crystal, symmetry, functional, result
PdZn64, P-43m, ML-r2SCAN, transverse wave speed c_T 2.5 km s⁻¹
BaCa3IrO6, C2, ML-r²SCAN shifted to the HSE06 gap, optical birefringence (λ → ∞) 0.3
Ti2TeSe2S, P3m1, ML-r²SCAN+rVV10, Debye sound velocity v_D 2.3 km s⁻¹
LuGaAg2Sn2, P3m1, ML-r2SCAN, density of electronic states at ε_F 0.17 per eV per atom